# Output of a DFT surrogate for materials that may not exist (not simulated directly)

Crystal  Symmetry  Method  Hole mass [mₑ]
C4H22Cl3TmO10  P-1  ML-r²SCAN+rVV10  13.1
RbLiThS3  Cmcm  ML-r²SCAN+rVV10  2.24
Lu2Zn2O5  P42/m  ML-DFT (r2SCAN)  2.17
Mg5VGe2Te2O16  P42nm  ML-r²SCAN+U+rVV10  19.5
RbLiScBr5  C2/c  ML-r²SCAN+rVV10  3.21
La3MnV3O13  P-31c  ML-r²SCAN+U  10.7
C10H16FN2S4Sb  P-1  ML-r²SCAN+rVV10  7.5
Cu4Al7SbO16  P2/m  ML-r²SCAN+U  5.9
VSb3(PO4)6  P1  ML-r²SCAN+U  29.8
Mg3CdSi4P8  P3  ML-DFT (r2SCAN)  0.86
Mg2CdIO6  R3  ML-DFT (r2SCAN)  7.4
Rb4MnZn3Bi4  P-1  ML-r²SCAN+rVV10  0.86
Cd3O2I2  P21/c  ML-DFT (r2SCAN)  1.17
KLa5C2Cl10  P21/c  ML-r²SCAN+rVV10  12.1
CsLaCd2Cl8  R-3  ML-r²SCAN+rVV10  8.0
Cs2CoO2  I4/mmm  ML-r²SCAN+rVV10  13.0